Machine-learning estimates for materials that may not exist (not calculations)

| Compound | Theory | Work of separation without relaxation [J/m^2] |
|---|---|---|
| molybdenum(100)/monolayer tungsten disulfide contact | ML-r2SCAN+rVV10 | 1.90 |
| platinum(111)/monolayer germanium monosulfide contact | ML-r2SCAN+rVV10 | 2.30 |
| monolayer HfS2 on Pb(110) | ML-r2SCAN+rVV10 | 0.48 |
| zirconium nitride (100)/monolayer tin monoxide contact | ML-r2SCAN+rVV10 | 0.93 |
| monolayer SnS on Ru(0001) | ML-r2SCAN+rVV10 | 2.34 |
| rhodium(111)/monolayer palladium disulfide contact | ML-r2SCAN+rVV10 | 2.08 |
| Td-MoTe2/monolayer tungsten disulfide contact | ML-r2SCAN+rVV10 | 0.26 |
| rhodium(111)/monolayer tin disulfide contact | ML-r2SCAN+rVV10 | 3.16 |